Surrogate-model predictions

P3112 V6C5(0001) on P63/mmc Na3As(0001) / estimated r2SCAN+rVV10 (remark: this method failed a lab check: work of separation) / W_sep 0.97 J/m2
Pb(001) on MgTiO3(0001) (ilmenite structure) / estimated r2SCAN+rVV10 (remark: this method failed a lab check: a work of adhesion's change between two substrates) / W_sep 0.5 J/m2
Fm-3m YB12(111) on Cmcm BaPd(010) / estimated r2SCAN+rVV10 / W_sep 1.9 J/m2
YSb(100) with a NbAs(101) overlayer / estimated r2SCAN+rVV10 / W_sep 1.36 J/m2
Im-3m V(100) on R-3m RbLaS2(10-14) / estimated r2SCAN+rVV10 (remark: this method failed a lab check: work of separation) / W_sep 1.16 J/m2
TiB(001) with a PdAs2(100) overlayer / estimated r2SCAN+rVV10 / W_sep 3.6 J/m2
SnO2(100) with a Mo2C(010) overlayer / estimated r2SCAN+rVV10 (remark: this method failed a lab check: work of separation) / W_sep 2.72 J/m2
AgYTe2(001) with an InBr(010) overlayer / estimated r2SCAN+rVV10 / W_sep 0.35 J/m2